Estimates, from a fitted model

For each compound: ML-estimated bandgap [electronvolts]; ML-estimated thermal conductivity κ [W/(m K)]; ML-estimated bulk modulus B [GPa]
Rb2Pt0.99Pd0.01I6 1.28, 0.59, 14.5
NaTbSe₂ 2.96, 2.5, 40.7
AgZnPSe₀.₆S₃.₄ 2.64, 0.8, 44.8
Ge₀.₉₆₉Al₀.₀₀₀₈Ga₀.₀₂₅₂Mo₀.₀₀₅O₂ 4.69, 16, 94
CsHCl₀.₀₄F₁.₉₆ 9.18, 0.77, 17.8
Sr2CaO3 5.97, 6.6, 97
Si₅H₁₈C₉Se 4.27, 3.7, 12.4
Ba₂NdTaO₆ 4.36, 2.0, 139
Pr₃WO₆Cl₂.₉₄N₀.₀₆ 3.47, 1.4, 102
Lu0.2Yb0.8VO4 3.72, 4.0, 144
YFeSiO₅ 2.59, 5.3, 154
Tl₂Se₃ 1.08, 0.54, 22.2
La2S1.5Se1.5 2.29, 1.6, 70
Ag₂.₀₅Mn₀.₉₆₀₄Fe₀.₀₁₉₆Sn₀.₉₉Se₄ 1.26, 0.67, 45.5
RbPt₀.₉₅Cd₀.₀₅I₃ (space group Pnma, No. 62) 1.42, 0.48, 14.1
CuIn0.7Ga0.3Te2 1.08, 3.2, 44.9